ML estimates for real and hypothetical materials (not simulated directly)

When a neutral niobium vacancy (V_Nb) in lithium niobium tungsten oxide (Li7Nb7WO24) in #146 (Nb-rich) is calculated with ML-DFT-r2SCAN, the E_form is 13.7 eV. When a neutral oxygen vacancy (V_O) in TiSiO4 in #88 (O-rich) is calculated with ML-DFT-HSE06, the E_form is 5.2 eV.